Predictions of a model fitted to DFT for materials that may not exist:

ML-r²SCAN run on Cu2MgGa2S5 (Cm) finished: ε_ion = 2.57
ML-r2SCAN+rVV10 with HSE06 band edges run on triclinic HfZrO4(110) [baddeleyite (110)] on cubic PbTe(111) finished: conduction band discontinuity ΔEc (positive if higher in HfZrO4) = 2.01 eV
ML-r²SCAN run on Y6Mg23Si (Fm-3m) finished: ρ_calc = 2.58 g/cm^3
ML-r²SCAN run on Tb6Zn2S3 (C2/m) finished: reflectivity for light of wavelength 450 nm = 37.0 %
ML-r²SCAN run on Hf4ZnAu (P4/mmm) finished: shear sound velocity = 2.09 km/s
ML-r2SCAN+SOC run on ordered SrTe0.5Se0.25S0.25 (P2/m) finished: linear-in-k valence-band spin-splitting parameter = 0.0000 eV Å
ML-r2SCAN+U shifted to the HSE06 gap run on TaNbVO6 (P-31c) finished: refractive index perpendicular to the c axis at 589 nm = 2.74
ML-r²SCAN run on LaZn2 (P63/mmc) finished: resistivity–mean free path product (ρλ) = 17.6 ×10⁻¹⁶ Ω m²
ML-r2SCAN+rVV10 run on PtHf5Sn6S24 (P-31m), at 300 K finished: median MFP of heat-carrying phonons = 82 nm
ML-r2SCAN shifted to the HSE06 gap run on RbNaNpO4 (I4mm) finished: direct-transition absorption coefficient α(589 nm) = 0.0 per μm
ML-r2SCAN+rVV10 run on Ca3MnTe4 (P4/mmm) finished: highest zone-center longitudinal optical phonon frequency = 226 cm-1
ML-r²SCAN run on HfSiMoIr (P4mm) finished: C13 = 164 GPa
ML-r²SCAN run on Ca6Ni7 (Cmmm) finished: ρ_calc = 4.01 g/cm^3
ML-r2SCAN+rVV10 run on BaRhP (P63/mmc), neutral Va_P, P-rich regime finished: defect formation energy (no ionic relaxation) = 3.49 eV
ML-r²SCAN run on Pd3Ag4 (I4/mmm) finished: C11 = 208 GPa
ML-r²SCAN run on Sc3Co2Hg3 (C2/c) finished: Fermi-level density of states = 0.541 per eV per atom